Estimates, from a fitted model

# ML-estimated thermal conductivity [W/(m K)]; ML-estimated polycrystalline bulk modulus [GPa]
Pr5Se4SbO5 | 1.60 79
TiSiNb | 21.9 166
NaAsLi2 (Fm-3m) | 3.45 32.6
TeBr2 | 0.97 13.2
Pb2CsF5 | 0.61 25.3
BaSiTe3 | 0.62 23.1
CaCdBi2 | 19.8 38.5
CrSe2 | 7.7 42.8
Ca3As6O6N8 (P-3) | 5.0 67
Si2Ru | 16.8 199
Co2O | 18.6 163
FeYSb | 3.92 81
RbFe0.1Sn1.9S4 (Fd-3m) | 0.95 31.9
BaLi2SiSe4 | 1.44 37.6
YHoAs2 | 4.52 82
Zn0.83Be0.17S | 5.6 83
Hg3Se4 | 0.62 34.0
CuGa2S4 | 3.14 60
La2Te5O13 (P-1) | 1.33 54
BeGeP2 (I-42d) | 53 93
Mn2CaC6O17 | 3.33 39.8
Cu3SnP7 | 3.26 79
Rb0.75K2.25GaP2 (Pbca) | 1.12 22.4
GaSb3As4 | 2.13 44.3